crystal, theory, free energy of segregation to grain boundaries [eV]
In in Ag at 550 K, ML-r2SCAN, -0.13
nitrogen in nickel at 850 K, ML-r2SCAN, -0.80
Ni in Ru at 500 K, ML-r2SCAN, -0.38
Ta in Au at 450 K, ML-r2SCAN, -0.18
yttrium in gold at 850 K, ML-r2SCAN, -0.39
Ba in Ag at 400 K, ML-r2SCAN, -1.46
oxygen in tungsten at 600 K, ML-r2SCAN, -3.16
F in Au at 750 K, ML-r2SCAN, -0.43
S solute in hcp Co at 400 K, ML-r2SCAN, -1.01
Cl in hcp Co at 550 K, ML-r2SCAN, -1.12
Ti in Ni at 600 K, ML-r2SCAN, -0.40
calcium in molybdenum at 500 K, ML-r2SCAN, -1.50
hydrogen in gold at 550 K, ML-r2SCAN, -0.14
ruthenium in nickel at 900 K, ML-r2SCAN, -0.23
Zr in Ir at 850 K, ML-r2SCAN, -0.73
Se in Ni at 550 K, ML-r2SCAN, -0.92
tin in copper at 400 K, ML-r2SCAN, -0.63
iron in aluminum at 500 K, ML-r2SCAN, -0.36
phosphorus in copper at 550 K, ML-r2SCAN, -0.87
tellurium in nickel at 550 K, ML-r2SCAN, -0.93
palladium in ruthenium at 800 K, ML-r2SCAN, -0.38
iridium in nickel at 700 K, ML-r2SCAN, -0.21
phosphorus in copper at 700 K, ML-r2SCAN, -0.85
palladium in molybdenum at 650 K, ML-r2SCAN, -1.16
vanadium in palladium at 600 K, ML-r2SCAN, -0.09
tungsten in tantalum at 550 K, ML-r2SCAN, -0.14
S in Ti at 500 K, ML-r2SCAN, -0.51
Mn in Cu at 800 K, ML-r2SCAN, -0.23
thallium in rhodium at 600 K, ML-r2SCAN, -0.81
fluorine in palladium at 900 K, ML-r2SCAN, -0.66
B in Ru at 600 K, ML-r2SCAN, -1.66
boron in iridium at 400 K, ML-r2SCAN, -1.69